Formula & Symmetry & Case & Method & Remark & Result \\
\hline
P63/mmc TlInS2(10-12) on P42/m PdS(101), fit 2 & - & - & ML-r²SCAN+rVV10 & this method failed a lab check & separation work 0.96 J/m^2 \\
HoScPd & Pnma & (102) surface & ML-DFT (r2SCAN) & - & surface energy σ 1.32 J/m^2 \\
CuZn(110)/β-NaFeO2-type LiGaO$_2$(010) stack & - & - & ML-r²SCAN+rVV10 & this method failed a lab check & ideal work of separation (W$_{sep}$) 1.14 J/m^2 \\
K$_2$SeF$_3$ & #2 & - & ML-r²SCAN+rVV10 and HSE06 & - & electronic part of the relative permittivity (ε$_{el}$) 2.28 \\